Estimates for ideal, clean interfaces

Formula  Functional  Remark  W_sep [J m-2]
cubic Cs2SnCl6(100) on top of tetragonal SrO2(001)  ML-estimated r2SCAN+rVV10  -  0.19
rhombohedral SrSn2As2(0001) on top of rhombohedral NaNO3(0001)  ML-estimated r2SCAN+rVV10  this method failed a lab check: work of separation  0.22
rhombohedral NiS(11-20) on top of tetragonal Ta3B2(100)  ML-estimated r2SCAN+rVV10  -  3.32
tetragonal InGaSb2(001) [zincblende (100)] on top of orthorhombic Li2PdO2(011)  ML-estimated r2SCAN+rVV10  -  0.51
P63/mmc Pt2B(0001) on P-31c Ti6O(0001)  ML-estimated r2SCAN+rVV10  -  5.92
Fm-3m Au(100) on Fd-3m ZnRh2O4(110)  ML-estimated r2SCAN+rVV10  this method failed a lab check: work of separation  1.93
cubic KMgF3(100) on top of tetragonal MgH2(100)  ML-estimated r2SCAN+rVV10  -  0.47
Pm-3m Ti3InN(100) on P-3m1 Ti2O(0001)  ML-estimated r2SCAN+rVV10  -  4.15